Estimates for ideal, clean interfaces

compound & theory & separation work [J/m²] \\
\hline
orthorhombic MgB4 (100)/scheelite-type CaZnF4 (112) interface & surrogate r²SCAN+rVV10 & 1.03 \\
fcc Au (100)/A15 Nb3Au (100) interface & surrogate r²SCAN+rVV10 & 3.72 \\